Machine-learning estimates, not calculations

3C-SiC, S_Si-V_Si pair in charge state -1 by ML-HSE06 → migration enthalpy 4.46 eV
HfO2, +1 state of mobile interstitial Mn, polar orthorhombic by ML-HSE06 → hopping barrier for long-range diffusion 2.41 eV
molybdenite (MoS2) (P63/mmc), interstitial O atom in the first coordination shell of a vacant S site by surrogate HSE06 → binding energy associated with v_S(-1) + O_i(0) → v_S–O_i(-1) 1.02 eV
cubic Sc2O3 (Ia-3), Fe_Sc substitution next to Ge in place of one Sc atom by surrogate HSE06 (remark: shallow levels aren't counted) → E(-2/-3) − E_VBM 5.55 eV
monoclinic ZrO2, C_O substitution paired with In replacing a Zr atom by surrogate HSE06 → complex binding energy for total charge +1 1.04 eV
Si2N2O (Cmc21), nearest-neighbour configuration of interstitial Ni and a single Te atom replacing N by surrogate HSE06 (remark: shallow levels aren't counted) → -1/-3 level, VBM-referenced 6.6 eV
zinc-blende ZnSe (F-43m), B at a site normally held by Zn in the first coordination shell of a vacancy left by a missing Se atom by ML-estimated HSE06 → binding energy of the neutral pair 0.39 eV
wurtzite GaN (P63mc), Te at a site normally held by N as a nearest neighbour of interstitial O by estimated HSE06 → binding energy with pair and constituents neutral 1.15 eV